Crystal & Space group & Functional & Hole mass (in the ab plane) [m_e] \\
\hline
YGeTe₃ & No. 162 & ML-DFT (r2SCAN) & 0.9 \\
Ba3ZnTa2O9 & P-3m1 & ML-DFT (r2SCAN) & 1.7 \\